A fitted model's guesses for real and hypothetical materials (not first-principles results)

ML-r2SCAN meta-GGA gives CuCa2MoO6 (space group R3, No. 146) a shear modulus of 45 GPa.